Estimated by a model fitted to DFT

compound; symmetry; case; functional; remark; result
bulk 2H-MoS2; -; one Ca atom in place of a host Mo atom paired with K at an interstitial site at nearest-neighbour distance; ML-estimated HSE06; -; energy gain upon Ca_Mo(-2) + K_i(+1) → Ca_Mo–K_i(-1) 0.92 eV
ZnO; P63mc; Co migration by the interstitial mechanism, wurtzite, charge +3; estimated r2SCAN; -; migration barrier 1.15 eV
cubic BAs; -; nearest-neighbor pair of a vacancy on the As site and Na substituting for B; ML-estimated HSE06; -; binding energy associated with Na_B(-2) + v_As(0) → Na_B–v_As(-2) 2.64 eV
anatase TiO2; I41/amd; nearest-neighbour pair of La on the Ti sublattice and C occupying one Ti site; surrogate HSE06; -; binding energy (positive if they attract) (C_Ti(+1) + La_Ti(+1) → C_Ti–La_Ti(+2)) 1.15 eV
wurtzite GaN; -; S on N's site next to a vacancy of Ga; ML-estimated HSE06; shallow levels aren't counted; -1/-2 charge-state transition energy above the VBM 1.89 eV
α-Al2O3; -; W_Al-Ni_i complex; ML-predicted HSE06; -; stabilization energy of the pair in W_Al(+1) + Ni_i(+1) → W_Al–Ni_i(+2) 0.13 eV
HfO2; Pca21; nickel on the hafnium site paired with zirconium replacing a hafnium atom; surrogate HSE06; -; binding energy at E_F = the host's own trapped hole's level 0.01 eV
cubic Sc2O3; Ia-3; Al_Sc-Ge_Sc pair; estimated HSE06; -; stabilization energy of the pair in Al_Sc(0) + Ge_Sc(-1) → Al_Sc–Ge_Sc(-1) 0.21 eV
fluorite-type NiSi2; -; B_Ni with a neighbouring V_Ni; ML-estimated r2SCAN; -; energy barrier for diffusion (excluding formation) 2.55 eV
β-Ga2O3; -; one Be atom in place of a host Ga atom and a single P atom replacing O side by side; ML-estimated HSE06; -; binding energy (Fermi level at mid-gap) 1.59 eV
rutile SnO2; -; Si substituting for Sn next to Si substituting for Sn; estimated HSE06; -; binding energy at E_F = the valence band's top 0.52 eV
hexagonal La2O3; -; Si on La's site next to interstitial Na; ML-HSE06; shallow levels aren't counted; thermodynamic +2/0 level above the valence band 4.54 eV
4H-SiC; P63mc; Bi_C-O_i pair; ML-estimated HSE06; shallow levels aren't counted; thermodynamic +3/+2 level above the valence band 0.14 eV
zinc-blende GaAs; F-43m; complex of Sn substituting for Ga and W replacing a Ga atom; estimated HSE06; shallow levels aren't counted; location of ε(+1/0) above the valence band edge 1.03 eV
β-Si3N4; -; Ba on Si's site next to Se on N's site; ML-HSE06; -; charge-neutral pair binding energy 4.72 eV
cubic Y2O3; Ia-3; Lu_Y-N_O complex; ML-predicted HSE06; -; binding energy when E_F lies at the conduction band's bottom 0 eV
wurtzite AlN; -; nearest-neighbour configuration of the Cd_Al substitutional defect and the V_N defect; ML-HSE06; shallow levels aren't counted; position of the 0/-1 level above the VBM 4.74 eV
zinc-blende Si0.5Ge0.5; -; Sn incorporated on the Ge sublattice complexed with vanadium incorporated on the Si sublattice, ordered alloy structure; ML-HSE06; shallow levels aren't counted; (0/+) defect level above the top of the valence band 0.21 eV
monoclinic ZrO2; -; In_Zr-K_i pair; ML-predicted HSE06; shallow levels aren't counted; +1/0 level below the conduction band minimum 4.81 eV
hafnon, HfSiO4; -; Y on the Hf sublattice adjacent to one Fe atom in place of a host Si atom; ML-predicted HSE06; shallow levels aren't counted; transition level for +1/0 relative to the VBM 0.86 eV
Hf0.5Zr0.5O2 in hafnia's polar orthorhombic form, with Hf and Zr in alternate (001) planes; -; nearest-neighbor pair of an extra, interstitial nitrogen atom and calcium replacing a zirconium atom; ML-estimated HSE06; -; complex binding energy, Ca_Zr(-2) + N_i(+3) → Ca_Zr–N_i(+1) 1.69 eV
zinc-blende InP; F-43m; nearest-neighbour pair of C at an interstitial site and the Be-on-In substitution; ML-HSE06; -; binding energy of the +1 complex 1.83 eV
α-quartz SiO2; -; extra Cu atom between lattice sites and substitutional P on the Si site on neighbouring sites; ML-HSE06; shallow levels aren't counted; E_C − ε(+2/0) 3.93 eV
silicon; -; nearest-neighbor pair of interstitial copper and bismuth replacing a silicon atom; ML-HSE06; -; binding energy for all-neutral constituents 0.31 eV
fluorite CaF2; -; interstitial Mn next to interstitial Ni; ML-predicted HSE06; shallow levels aren't counted; +3/+2 thermodynamic level (from VBM) 3.81 eV
rutile GeO2; P42/mnm; Cu_Ge-F_O complex; ML-HSE06; -; defect-pair binding energy for Cu_Ge(-1) + F_O(+1) → Cu_Ge–F_O(0) 1.18 eV
bixbyite In2O3; Ia-3; complex of an I_O substitution and an extra, interstitial F atom; estimated HSE06; -; binding energy (positive if they attract) (I_O(+2) + F_i(0) → I_O–F_i(+2)) 1.46 eV
zinc-blende GaP; -; As at a Ga site next to an I atom occupying a P site; estimated HSE06; shallow levels aren't counted; +2/0 level relative to the VBM 1.84 eV
rhombohedral LaAlO3; -; Ge_La-Nb_La complex; ML-predicted HSE06; -; binding energy (positive if they attract) (Fermi level at the conduction band's bottom) 0.34 eV
sinoite (Si2N2O); -; Sb substituting for Si and interstitial C side by side; surrogate HSE06; shallow levels aren't counted; transition level above valence band (+1/0) 2.93 eV
zinc-blende ZnS; F-43m; C interstitial adjacent to W at a site normally held by Zn; ML-estimated HSE06; shallow levels aren't counted; transition level below conduction band (+1/0) 1.8 eV